* film of CaMg$_{2}$ on BP(110): ML-r2SCAN with HSE06 band edges (remark: this method failed a lab check) n-type SBH 1.33 eV
* yttrium manganese copper oxide Y$_{8}$Mn$_{7}$CuO$_{20}$ (#139), neutral $\mathrm{V_{O}}$, O-rich: ML-r2SCAN+U ΔE$_{f}$ 4.02 eV